Machine-learning estimates, not calculations

Crystal & Space group & System & Functional & Result \\
\hline
germanium & - & nearest-neighbour configuration of a vacant Ge site and Bi at a site normally held by Ge & ML-HSE06 & energy gain upon Bi_Ge(+1) + v_Ge(-1) → Bi_Ge–v_Ge(0) 1.33 eV \\
HfO2 & Pca21 & scandium on the hafnium site paired with a tantalum atom occupying a hafnium site & ML-predicted HSE06 & pair binding energy at total charge -1 0.08 eV \\
hexagonal La2O3 & P-3m1 & Mo substituting for La in the first coordination shell of an empty O lattice site & surrogate HSE06 & pair binding energy at total charge +1 0.52 eV \\
Hf0.5Zr0.5O2 in hafnia's polar orthorhombic form, with Hf and Zr in alternate (001) planes & - & As on O's site next to a vacancy of Hf & ML-HSE06 & neutral complex dissociation energy 6.89 eV \\
monoclinic ZrO2 & - & F_O substitutional defect and In substituting for Zr on neighbouring sites & ML-predicted HSE06 & complex binding energy for total charge -2 0.75 eV \\
cubic Y2O3 & - & F on O's site next to interstitial Co & ML-HSE06 & equilibrium binding energy at the conduction band's bottom 0.38 eV \\
alpha-Al2O3 & R-3c & Br on O's site next to Ga on Al's site & ML-HSE06 & binding energy of the complex formed via Br_O(+2) + Ga_Al(+1) → Br_O–Ga_Al(+3) 0.14 eV \\
wurtzite GaN & - & Sn atom occupying a Ga site beside a F_N substitution & ML-predicted HSE06 & pair binding energy at total charge +3 -1.38 eV \\
rhombohedral LaAlO3 & - & complex of Ge on the La site and a C atom at an interstitial site & ML-estimated HSE06 & binding energy (positive if they attract) (Ge_La(+1) + C_i(+2) → Ge_La–C_i(+3)) 2.11 eV \\
tetragonal SrTiO3 & - & S on the O sublattice as a nearest neighbour of Y on the Ti sublattice & ML-estimated HSE06 & pair binding energy for a Fermi level at mid-gap -0.16 eV \\
4H-SiC & P63mc & substitutional F on the C sublattice paired with Se on the C site & estimated HSE06 & energy lowering upon pairing, F_C(0) + Se_C(0) → F_C–Se_C(0) 1.65 eV \\
diamond cubic Si & - & Te substituting for Si beside Ag substituting for Si & ML-predicted HSE06 & binding energy of the 0 complex 2.06 eV \\
β-Ga2O3 & - & tin substituting for gallium next to interstitial lithium & ML-HSE06 & binding energy of the pair in charge state +2 -0.39 eV \\
Si2N2O & Cmc21 & As at a site normally held by O and one K atom in an interstitial position side by side & ML-HSE06 & binding energy when E_F lies at mid-gap 1.24 eV \\
rock-salt MgO & - & V_Mg vacancy beside substitutional Cd on the Mg sublattice & ML-predicted HSE06 & binding energy (positive if they attract) (between neutral defects) 1.36 eV \\
anatase TiO2 & I41/amd & nearest-neighbor pair of a Sr_Ti substitution and Sn replacing a Ti atom & ML-predicted HSE06 & reaction energy gain for Sn_Ti(0) + Sr_Ti(0) → Sn_Ti–Sr_Ti(0) 0.09 eV \\
h-BN & P63/mmc & Ca_B-Ge_B pair & ML-HSE06 & binding energy (positive if they attract) (Ca_B(+1) + Ge_B(+1) → Ca_B–Ge_B(+2)) 0.05 eV \\
diamond & - & O on C's site next to interstitial C & ML-estimated HSE06 & pair binding energy (O_C(+1) + C_i(0) → O_C–C_i(+1)) 4.61 eV \\
rutile SnO2 & - & Mg substituting for Sn next to substitutional Si on the Sn sublattice & ML-HSE06 & binding energy (positive if they attract) (between neutral defects) 0.93 eV \\
wurtzite AlN & P63mc & interstitial H paired with an extra, interstitial Mn atom & ML-estimated HSE06 & binding energy of the pair in charge state +3 -0.8 eV \\
wurtzite BeO & P63mc & Si on Be's site next to Si on Be's site & surrogate HSE06 & binding energy (positive if they attract) (Fermi level at the conduction band's bottom) -0.71 eV \\
zircon, ZrSiO4 & - & complex of lutetium replacing a silicon atom and an antimony atom occupying a zirconium site & ML-HSE06 & E_B (neutral) 4.28 eV \\
2H-WSe2 & P63/mmc & Ni occupying one W site next to Ba substituting for W & ML-HSE06 & complex binding energy, Ba_W(-1) + Ni_W(-1) → Ba_W–Ni_W(-2) 0.61 eV \\
zinc-blende AlAs & - & Cd on Al's site next to I on As's site & surrogate HSE06 & pair binding energy (Cd_Al(-1) + I_As(+2) → Cd_Al–I_As(+1)) 0.98 eV \\